Rough figures, taken from calculations and perturbed at random.

According to approximate PBE0, the (+1/-1) level relative to the valence band maximum for a F-on-O substitution paired with an O self-interstitial (F_O–O_i) in sapphire (Al2O3) (remark: the host may rearrange around F_O–O_i(+1); F_O–O_i(-1) has rearranged away from the named sites) equals 3.81 eV.
Modelling a Mg-on-Al substitution paired with a Zr-on-Al substitution (MgAl–ZrAl) in alpha-Al2O3 with approximate hybrid DFT (HSE06), one finds that the pairing energy (Fermi energy at the conduction band edge, positive means attraction) is -0.25 eV.
For a system consisting of a N-on-O substitution paired with a Ta-on-Sn substitution (NO–TaSn) in rutile SnO2, the approximate hybrid DFT (HSE06) metastable (+4/+3) level's depth below the conduction band minimum is 2.76 eV.
The approximate r²SCAN+rVV10 data give the unrelaxed interfacial cleavage energy for Hf(0001)/1L MoSi2N4 as about 0.4 J/m².
Density functional theory with approximate DFT (r2SCAN) puts the transfer energy from bulk Si to bulk Ge for interstitial Cl at the Ge/Si(110) interface (incorporated dose: 1.59x10^14 at/cm2) (remark: another sort of site lies lower) at -0.06 eV.
What does approximate hybrid DFT (HSE06) give for the energy barrier for three-dimensional migration of diffusion of interstitial Mg in ZrO2 (P2_1/c, No. 14, monoclinic, +2 charge state)? about 2.4 eV.
For reference, the approximate hybrid DFT (HSE06) pairing energy (Fermi energy at the valence band edge, positive means attraction) for an O-on-N substitution paired with a vacant N site (ON–VN) in hexagonal BN (remark: O_N–v_N can rearrange into a lower defect) is about -0.8 eV.
Here the ΔSBH for electrons for B replacing Ge in layer 1 at an amorphous Ti0.33(Si,Ge)0.67 contact to Si0.5Ge0.5 (sample 2, site 3, nearest neighbours: 1 Ti, 2 Ge, 1 Si) is given by approximate r²SCAN (VASP, relaxed, k points: 4) as -0.2 eV.
Here the pairing energy (neutral pair from neutral constituents, positive means attraction) for a Ca-on-Al substitution paired with a Zn-on-Al substitution (CaAl–ZnAl) in wurtzite AlN is given by approximate hybrid DFT (HSE06) as about 0.46 eV.
Estimated barrier height for holes going from Ge to Al0.6875Ga0.3125As0.5P0.5 for the junction between Ge and Al0.6875Ga0.3125As0.5P0.5 on Ge(110) (approximate HSE06 with spin–orbit coupling): 1.3 eV.
With approximate DFT (r2SCAN), the (-1/-2) level relative to the valence band maximum for C on O's site next to La on Hf's site in HfO2 (Pca21) is about 2.53 eV.
With the approximate DFT (r2SCAN) functional, the E_seg per defect for the Σ17(334) Mo GB with S_i at site 3 works out to -2.55 eV.
The approximate DFT (r2SCAN) functional places the segregation energy from bulk Si for B substituting for Ge or Si at the Si0.5Ge0.5/Si(111) heterointerface (incorporated dose: 1.95x10^14 at/cm2) (remark: the alloy is an ordered stand-in) at about -0.25 eV.
Note that the approximate PBE0 pairing energy (N_O (q = +4) + Y_Zr (q = -1) -> (N_O–Y_Zr) (q = +3), positive means attraction) for a N-on-O substitution paired with an Y-on-Zr substitution (NO–YZr) in monoclinic ZrO2 is about 0.87 eV.
If you need the (+6/+5) level relative to the valence band maximum for a N-on-O substitution paired with a H interstitial (N_O–H_i) in monoclinic HfO2 (P2_1/c, No. 14) (remark: the host may rearrange around N_O–H_i(+6); N_O–H_i(+6) may not be converged; the host may rearrange around N_O–H_i(+5); N_O–H_i(+5) may not be converged), approximate DFT (r2SCAN) gives -0.3 eV.
Approximate DFT (r2SCAN) puts the minimum energy found with respect to the nearest pair for charge 0 and defect–defect distance 5.68 Å for substitutional Al paired with substitutional P (AlGe–PGe) in Ge-I at about 0.57 eV.
